Machine-learning estimates, not calculations

P4/mmm manganese aluminum (001) covered by Pm-3m AuZn(110) was studied in surrogate r2SCAN+rVV10, where its work of separation per unit area equals 2.87 J/m².
P-4m2 InGaP2(100) [zincblende (110)] on P212121 Rb2S5(001) was studied in surrogate r2SCAN+rVV10, where its work of separation per unit area equals 0.33 J/m².